Machine-learning estimates, not calculations

When a Ta–Co defect pair (Ta_Hf–Co_i) in monoclinic HfO2 (P2_1/c) is calculated with surrogate HSE06, the binding energy (positive if they attract) (Ta_Hf(+1) + Co_i(0) → Ta_Hf–Co_i(+1)) is 0.17 eV.